These calculated values have been blurred a little, so none is exact.

The hole barrier from the first layer into the second obtained with approximate dielectric-dependent hybrid with spin–orbit coupling for the La0.5Y0.5Al0.5Sc0.5O3–KTa0.5Nb0.5O3 heterointerface, strained to SrTiO3 (001) is 0.22 eV.
In the case of the Ir Σ3(111) grain boundary with C substituted at the loose site, the segregation energy per defect from approximate r2SCAN (VASP, on a learned potential's structure, coarse mesh) is about -0.9 eV.
Approximate r2SCAN (VASP, relaxed) | substitutional As on Si site 7, coordinated by 7 Ti, 2 Ge and 1 Si, in the amorphous layer at the Ti0.50(Si,Ge)0.50/Si0.5Ge0.5 interface (wide sample 3) | segregation energy from the bulk | about -1.06 eV
With approximate HSE06, the binding energy (positive if they attract) (between neutral defects) for a vacancy–C defect pair (V_Al–C_Al) in corundum (aluminum(III) oxide) (remark: v_Al can rearrange into a lower defect) is about 4.93 eV.
Property: hole barrier; system: amorphous Y0.7Zr0.3O1.41N0.16 deposited on Si (remark: a learned potential made the glass; this method failed its lab check); approximate r2SCAN with hybrid band edges value: about 2.24 eV.
For a system consisting of a vacancy–Y defect pair (V_O–Y_Hf) in ferroelectric orthorhombic hafnium(IV) oxide, the approximate PBE0 transition level above valence band (+1/0) is 3.39 eV.
Turning to Cr_i migration in zinc monosulfide (ZnS) (F-43m, zinc-blende, charge state +1, unpaired electrons: 5), the approximate r2SCAN migration barrier (in all three dimensions) amounts to about 0.59 eV.
Approximate HSE06 | a N-for-O substitution (N_O) in sapphire (aluminum(III) oxide) | transition level above valence band (0/-1) | about 3.09 eV
The predicted binding energy (positive if they attract) (between neutral defects) for a vacancy–Y defect pair (V_O–Y_Hf) in ordered Hf0.5Zr0.5O2 (Pc, an ordered alloy), using approximate HSE06, is 3.54 eV.
